Estimates, from a fitted model

K2Ag2ThSe4 features an ML-estimated average atomic volume of 28.1 Å³.